the InF₃(0001) (R-3c)/Ge₂As₂Te₅(0001) (P-3m1) interface was studied in ML-r2SCAN+rVV10 with HSE06 band edges, where its valence-band offset (InF₃ minus Ge₂As₂Te₅) equals -5.29 eV.
the CdTe(110) (F-43m)/Gd₃GaO₆(110) (Cmc2₁) interface was studied in ML-r2SCAN+rVV10 with HSE06 band edges (remark: 4f levels left out), where its valence-band offset (CdTe minus Gd₃GaO₆) equals 1.63 eV.
Within ML-r2SCAN+rVV10 with HSE06 band edges, Fm-3m BaF2(111) on P4/nmm LaCuOS(001) is found to have a valence-band offset (BaF₂ minus LaCuOS) of -5.06 eV.
Fd-3m Ag2MoO4(111) on Pnnm PtO2(100) was studied in ML-r2SCAN+rVV10 with HSE06 band edges, where its valence-band offset (Ag₂MoO₄ minus PtO₂) equals 0.15 eV.
the ZnGeP₂(100) (I-42d)/MgTe₂O₅(010) (Pbcn) interface was studied in ML-r2SCAN+rVV10 with HSE06 band edges, where its valence-band offset (ZnGeP₂ minus MgTe₂O₅) equals 1.06 eV.
the BiOI(001) (P4/nmm)/NaCl(100) (Fm-3m) interface was studied in ML-r2SCAN+rVV10 with HSE06 band edges, where its valence-band offset (BiOI minus NaCl) equals 0.70 eV.
Within ML-r2SCAN+rVV10 with HSE06 band edges, the SiO₂(101) (P4₁2₁2)/PbBrF(001) (P4/nmm) interface is found to have a valence-band offset (SiO₂ minus PbBrF) of -1.88 eV.
the KCl(110) (Fm-3m)/BP(110) (F-43m) interface was studied in ML-r2SCAN+rVV10 with HSE06 band edges, where its valence-band offset (KCl minus BP) equals -2.68 eV.
Within ML-r2SCAN+rVV10 with HSE06 band edges, the YAlO₃(110) (Pnma)/CuGaSe₂(101) (I-42d) interface is found to have a valence-band offset (YAlO₃ minus CuGaSe₂) of -3.23 eV.
the CuAlSe₂(110) (I-42d)/La₂Hf₂O₇(110) (Fd-3m) interface was studied in ML-r2SCAN+rVV10 with HSE06 band edges, where its valence-band offset (CuAlSe₂ minus La₂Hf₂O₇) equals 2.35 eV.
Within ML-r2SCAN+rVV10 with HSE06 band edges, Pnma La2TiO5(010) on Fd-3m CoCr2O4(100) is found to have a valence-band offset (La₂TiO₅ minus CoCr₂O₄) of -0.92 eV.
Within ML-r2SCAN+rVV10 with HSE06 band edges, Fd-3m Si(100) on P63mc ZnO(10-10) is found to have a valence-band offset (Si minus ZnO) of 2.37 eV.